Estimated by a model fitted to DFT

| crystal | theory | remark | work of separation W$_{sep}$ [J/m2] |
|---|---|---|---|
| Zn(10$\bar{1}$0) covered by ThIr$_5$(0001) | estimated r2SCAN+rVV10 | - | 4.27 |
| Al$_5$C$_3$N(0001) covered by Ca$_2$AsI(0001) | estimated r2SCAN+rVV10 | - | 0.22 |
| PtGe(001) covered by Fe$_3$Al(100) | estimated r2SCAN+rVV10 | - | 3.44 |
| I4/mmm Mn2Au(001) on Fm-3m Cs2ZrCl6(100) | estimated r2SCAN+rVV10 | this method failed a lab check: work of separation | 0.2 |